Ca/La site exchange in orthorhombic Ca4LaSiGe4 [Pnma] (charge: 0) was studied in ML-r2SCAN, where its energy to exchange two nearby atoms equals 0.26 eV.

N/As site exchange in rhombohedral Sr6AsN [R32] (charge: 0) was studied in ML-r2SCAN, where its energy to exchange two nearby atoms equals 1.41 eV.

Zn/Rh site exchange in tetragonal ZnRh5P [P4/mmm] (charge: 0) was studied in ML-r2SCAN, where its energy to exchange two nearby atoms equals 0.67 eV.

Within ML-r2SCAN, Mo/Te site exchange in tetragonal Te3Mo [P4/mmm] (charge: 0) is found to have an energy to exchange two nearby atoms of 3.66 eV.

Within ML-r2SCAN+U, Co/O site exchange in hexagonal CoO [P6_3mc] (charge: 0) is found to have an energy to exchange two nearby atoms of 11.84 eV.

Within ML-r2SCAN, Ge/Ti site exchange in tetragonal Zr4TiGe3 [I4/mcm] (charge: 0) is found to have an energy to exchange two nearby atoms of 2.57 eV.

Within ML-r2SCAN, Sn/Nb site exchange in tetragonal Nb5Sn4 [I4/m] (charge: 0) is found to have an energy to exchange two nearby atoms of 2.35 eV.

Ag/La site exchange in orthorhombic La3Ag3Al2 [Pmmm] (charge: 0) was studied in ML-r2SCAN, where its energy to exchange two nearby atoms equals 1.10 eV.

O/N site exchange in hexagonal Ba5Re3O15(NO3) [P6_3cm] (charge: 0) was studied in ML-r2SCAN, where its energy to exchange two nearby atoms equals 4.65 eV.

Within ML-r2SCAN, Mg/Sm site exchange in monoclinic Sm4Mg3Rh2 [P2/m] (charge: 0) is found to have an energy to exchange two nearby atoms of 0.87 eV.

Within ML-r2SCAN+U, Ge/Sb site exchange in cubic Ge3Sb4O6F6 [I-43m] (charge: 0) is found to have an energy to exchange two nearby atoms of 1.54 eV.

Pa/Bi site exchange in tetragonal PaBi5 [P4/mbm] (charge: 0) was studied in ML-r2SCAN+rVV10, where its energy to exchange two nearby atoms equals 1.28 eV.

Within ML-r2SCAN, Zn/Pt site exchange in tetragonal Mg4PtZn3 [P4/mmm] (charge: 0) is found to have an energy to exchange two nearby atoms of 0.17 eV.

O and Se on each other's sites in Mo2SeO3 [P-6m2] (charge: 0) was studied in ML-r2SCAN+rVV10, where its energy to exchange two nearby atoms equals 0.38 eV.

Pd/Zn site exchange in cubic ZnPd3 [Pm-3m] (charge: 0) was studied in ML-r2SCAN, where its energy to exchange two nearby atoms equals 0.50 eV.

Within ML-r2SCAN, C/N site exchange in rhombohedral C6H18N4O4 [R-3m] (charge: 0) is found to have an energy to exchange two nearby atoms of 0.61 eV.

Sc/Sb site exchange in trigonal Sc31Sb12 [P321] (charge: 0) was studied in ML-r2SCAN, where its energy to exchange two nearby atoms equals 1.94 eV.

Within ML-r2SCAN, La/Co site exchange in hexagonal LaCo3Ge2 [P6_3/mmc] (charge: 0) is found to have an energy to exchange two nearby atoms of 3.67 eV.

Within ML-r2SCAN, O/Ru site exchange in orthorhombic Ca2RuO5 [P2_12_12_1] (charge: 0) is found to have an energy to exchange two nearby atoms of 5.31 eV.

Cu/La site exchange in monoclinic La4Cu2O [C2/m] (charge: 0) was studied in ML-r2SCAN, where its energy to exchange two nearby atoms equals 2.69 eV.

Sc/Cu site exchange in tetragonal Sc3Cu5 [P4/mmm] (charge: 0) was studied in ML-r2SCAN, where its energy to exchange two nearby atoms equals 1.84 eV.

Sn/Nb site exchange in cubic Nb3Sn [Pm-3n] (charge: 0) was studied in ML-r2SCAN, where its energy to exchange two nearby atoms equals 0.49 eV.

Within ML-r2SCAN, Fe/Ta site exchange in tetragonal TaFe2 [I4/mmm] (charge: 0) is found to have an energy to exchange two nearby atoms of 0.74 eV.

S/C site exchange in triclinic C10H4N2S2 [P-1] (charge: 0) was studied in ML-r2SCAN, where its energy to exchange two nearby atoms equals 1.45 eV.